Estimated by a model fitted to DFT

| Formula | Theory | Interface separation energy [J m⁻²] |
|---|---|---|
| orthorhombic Ba3P4 (110)/orthorhombic PtGeSe (100) | estimated r²SCAN+rVV10 | 1.11 |